Estimated by a model fitted to DFT

With ML-predicted r2SCAN+rVV10, we obtain for rhombohedral RbNdSe$_2$ (10$\bar{1}$4) on top of rhombohedral RbSmSe$_2$ (10$\bar{1}$4) a work of separation of 0.87 J/m².

Calculations on cubic TiRu (110) on top of orthorhombic BaNb$_2$O$_6$ (010) with ML-predicted r2SCAN+rVV10 (remark: this method failed a lab check: work of separation) yield a work of separation of 1.81 J/m².

With ML-predicted r2SCAN+rVV10, we obtain for Fm-3m Rh(100) on Fd-3m ZnGa2O4(100) (remark: this method failed a lab check: work of separation) a work of separation of 2.25 J/m².

Calculations on cubic Laves phase YPt$_2$ (100) on top of cubic Si (100) with ML-predicted r2SCAN+rVV10 (remark: this method failed a lab check: work of separation) yield a work of separation of 3.31 J/m².

Calculations on tetragonal Ba$_2$Nb$_5$O$_9$ (001) on top of bcc Cs (100) with ML-predicted r2SCAN+rVV10 yield a work of separation of 1.12 J/m².

Calculations on cubic RbAu (100) on top of tetragonal CdSnP$_2$ (100) with ML-predicted r2SCAN+rVV10 yield a work of separation of 1.18 J/m².

Calculations on V2C(110) on top of Cs2PtCl6(100) with ML-predicted r2SCAN+rVV10 (remark: this method failed a lab check: work of separation) yield a work of separation of 0.72 J/m².

With ML-predicted r2SCAN+rVV10, we obtain for Fm-3m MgS(100) on Fd-3m Gd2Ti2O7(100) a work of separation of 0.88 J/m².

Calculations on I-4 Ni3P(110) on P6/mmm TiB2(10-12) with ML-predicted r2SCAN+rVV10 yield a work of separation of 3.67 J/m².

Calculations on tetragonal TeO$_2$ (110) on top of fluorite ThO$_2$ (111) with ML-predicted r2SCAN+rVV10 yield a work of separation of 0.6 J/m².

Calculations on B2 YAg (100) on top of rhombohedral RbTbS$_2$ (10$\bar{1}$4) with ML-predicted r2SCAN+rVV10 (remark: this method failed a lab check: work of separation) yield a work of separation of 1.45 J/m².

Calculations on P63/mmc AuSn(10-11) on Pm-3m Ti3AlC(100) with ML-predicted r2SCAN+rVV10 yield a work of separation of 2.56 J/m².

With ML-predicted r2SCAN+rVV10, we obtain for Fd-3m Si(100) on I41/amd BaCu2O2(001) a work of separation of 2.32 J/m².

With ML-predicted r2SCAN+rVV10, we obtain for tetragonal SrNb$_4$O$_6$ (001) on top of hexagonal LiPd (0001) a work of separation of 1.76 J/m².

With ML-predicted r2SCAN+rVV10, we obtain for Pnma BaCl2(001) on P-3m1 AgScSe2(10-12) a work of separation of 0.53 J/m².

With ML-predicted r2SCAN+rVV10, we obtain for an Al (111)/C (0001) (graphite type) stack (remark: this method failed its lab check) a work of separation of 0.22 J/m².

With ML-predicted r2SCAN+rVV10, we obtain for I4/m Ti5Te4(110) on Fm-3m CoSi2(110) a work of separation of 1.43 J/m².

With ML-predicted r2SCAN+rVV10, we obtain for an Al (111)/MnP-structured PdSi (111) stack (remark: this method has passed no lab check, and failed one on pairs that react) a work of separation of 2.29 J/m².

Calculations on Fm-3m BaSe(100) on R-3m NaInSe2(11-20) with ML-predicted r2SCAN+rVV10 yield a work of separation of 0.54 J/m².

With ML-predicted r2SCAN+rVV10, we obtain for trigonal BaMg$_2$Bi$_2$ (0001) on top of rhombohedral B (10$\bar{1}$1) a work of separation of 2.03 J/m².

With ML-predicted r2SCAN+rVV10, we obtain for hexagonal Zr (10$\bar{1}$0) on top of tetragonal SrMoO$_4$ (001) (remark: this method failed a lab check: work of separation) a work of separation of 2.83 J/m².

With ML-predicted r2SCAN+rVV10, we obtain for cubic PtAl (100) on top of tetragonal WSi$_2$ (001) a work of separation of 2.88 J/m².

With ML-predicted r2SCAN+rVV10, we obtain for cubic K$_2$O (110) on top of half-Heusler TaRuSb (110) a work of separation of 2.47 J/m².

With ML-predicted r2SCAN+rVV10, we obtain for hexagonal Tm (0001) on top of cubic ZrRu (100) a work of separation of 4.42 J/m².